At the ML-DFT-r2SCAN level, a crystalline W$_{3}$TiC$_{4}$/a-HfSiO$_{4}$ gate stack, interfacial oxygen 7 nm⁻² (remark: a learned potential made the glass) shows an unrelaxed W$_{ad}$ of 1.4 J/m².

At the ML-DFT-r2SCAN level, Mo3Be on amorphous Al2O3 with 2 O/nm² between them (remark: a learned potential made the glass) shows an unrelaxed W$_{ad}$ of 2.2 J/m².

According to ML-DFT-r2SCAN, Sn3Ni on amorphous HfSiO4 with 2 O/nm² between them (remark: a learned potential made the glass) has an unrelaxed W$_{ad}$ of 0.9 J/m².

According to ML-DFT-r2SCAN, a V$_{3}$Ba/a-HfO$_{2}$ gate stack (remark: a learned potential made the glass) has an unrelaxed W$_{ad}$ of 2.3 J/m².

According to ML-DFT-r2SCAN, a largely disordered Al$_{3}$Ir/a-ZrO$_{2}$ gate stack, interfacial oxygen 2 nm⁻² (remark: a learned potential made the glass) has an unrelaxed W$_{ad}$ of 3.5 J/m².

At the ML-DFT-r2SCAN level, a Mg$_{3}$V/a-HfO$_{2}$ gate stack (remark: a learned potential made the glass) shows an unrelaxed W$_{ad}$ of 1.9 J/m².

According to ML-DFT-r2SCAN, a largely disordered Cr$_{3}$Zr/a-SiO$_{2}$ gate stack (remark: a learned potential made the glass) has an unrelaxed W$_{ad}$ of 3.1 J/m².

According to ML-DFT-r2SCAN, a Ni$_{3}$Y/a-Al$_{2}$O$_{3}$ gate stack (remark: a learned potential made the glass) has an unrelaxed W$_{ad}$ of 2.4 J/m².

At the ML-DFT-r2SCAN level, a crystalline HfTiC$_{2}$/a-ZrO$_{2}$ gate stack (remark: a learned potential made the glass) shows an unrelaxed W$_{ad}$ of 2.1 J/m².

According to ML-DFT-r2SCAN, a crystalline HfMo/a-ZrO$_{2}$ gate stack, interfacial oxygen 2 nm⁻² (remark: a learned potential made the glass) has an unrelaxed W$_{ad}$ of 4.1 J/m².

At the ML-DFT-r2SCAN level, crystalline NbAlN2 on amorphous ZrO2 (remark: a learned potential made the glass) shows an unrelaxed W$_{ad}$ of 3.1 J/m².

At the ML-DFT-r2SCAN level, a crystalline TiHfC$_{2}$/a-Al$_{2}$O$_{3}$ gate stack (remark: a learned potential made the glass) shows an unrelaxed W$_{ad}$ of 1.4 J/m².

According to ML-DFT-r2SCAN, crystalline AgIrC2 on amorphous Al2O3 (remark: a learned potential made the glass) has an unrelaxed W$_{ad}$ of 1.2 J/m².

According to ML-DFT-r2SCAN, an AlSb/a-ZrO$_{2}$ gate stack (remark: a learned potential made the glass) has an unrelaxed W$_{ad}$ of 1.9 J/m².

According to ML-DFT-r2SCAN, a crystalline IrN/a-HfO$_{2}$ gate stack (remark: a learned potential made the glass) has an unrelaxed W$_{ad}$ of 1.9 J/m².

According to ML-DFT-r2SCAN, a largely disordered Ni$_{3}$Zr/a-ZrO$_{2}$ gate stack (remark: a learned potential made the glass) has an unrelaxed W$_{ad}$ of 3.7 J/m².